# ML estimates for possibly hypothetical materials (not simulated directly)

1. AlZnGd₃S₇(101̄) (space group P1): ML-r²SCAN+rVV10 surface energy per unit area 0.78 J m⁻²